Surrogate-model predictions

With ML-HSE06, we obtain for the Re_Hf-Na_i complex in monoclinic HfO2 a binding energy for Re_Hf(-1) + Na_i(+1) → Re_Hf–Na_i(0) of 0.57 eV.

Calculations on migration of interstitial F in TiC (Fm-3m) (rock-salt) with ML-estimated r2SCAN yield a migration barrier of 2.72 eV.

Calculations on a Nb atom occupying an Y site paired with a Ta_Y substitution in C-type Y2O3 with ML-predicted HSE06 yield a fixed-charge binding energy for Nb_Y(0) + Ta_Y(0) → Nb_Y–Ta_Y(0) of 0.43 eV.

Calculations on Ti on the Al sublattice adjacent to substitutional P on the N site in w-AlN with surrogate HSE06 (remark: shallow levels aren't counted) yield a location of ε(+2/+1) above the valence band edge of 0.22 eV.

Calculations on substitutional B on the Mo site next to the I-on-S substitution in bulk 2H-MoS2 with ML-estimated HSE06 (remark: shallow levels aren't counted) yield a transition level above valence band (0/-1) of 0.28 eV.

With ML-predicted HSE06, we obtain for Be on Al's site next to C on Al's site in α-Al2O3 (remark: shallow levels aren't counted) a E(-2/-4) − E_VBM of 6.55 eV.

Calculations on O on Se's site next to P on Se's site in zinc-blende ZnSe with ML-estimated HSE06 yield a reaction energy gain for O_Se(0) + P_Se(-1) → O_Se–P_Se(-1) of 0.11 eV.

With surrogate HSE06, we obtain for a nearest-neighbor pair of a F atom at an interstitial site and a Be_Ca substitution in fluorite CaF2 a defect-pair binding energy for Be_Ca(0) + F_i(0) → Be_Ca–F_i(0) of 0.76 eV.

Calculations on the Be_Si-O_C pair in β-SiC with ML-predicted HSE06 yield a E_B (neutral) of 5.9 eV.

With ML-predicted HSE06, we obtain for a single Bi atom replacing Ge and the P-on-Si substitution side by side in SiGe, ordered as zinc blende (the real alloy is random) (remark: shallow levels aren't counted) a +1/0 level relative to the VBM of 0.69 eV.

With ML-predicted HSE06, we obtain for a Li atom at an interstitial site beside a Zn_Ge substitution in alpha-Ge a binding energy (positive if they attract) (Fermi level at mid-gap) of 0.71 eV.

Calculations on mobile interstitial Hf, q = +1 in Si2N2O (Cmc21) (orthorhombic) with ML-predicted r2SCAN yield a migration energy of 1.09 eV.

With ML-HSE06, we obtain for W substituting for Ga beside C replacing a N atom in wurtzite GaN a binding energy for C_N(-1) + W_Ga(+3) → C_N–W_Ga(+2) of 2.31 eV.

Calculations on a complex of Ga in place of one P atom and a Ga vacancy in zinc-blende GaP (F-43m) with ML-estimated HSE06 (remark: shallow levels aren't counted) yield a ε(-1/-2) above the valence band maximum of 1.45 eV.

Calculations on F on Se's site next to interstitial C in 2H-WSe2 with estimated HSE06 (remark: shallow levels aren't counted) yield a position of the +1/0 level above the VBM of 1.09 eV.

With ML-HSE06, we obtain for a complex of a single Si atom replacing As and Se substituting for As at nearest-neighbour separation in zinc-blende GaAs (F-43m) a neutral complex dissociation energy of 1.63 eV.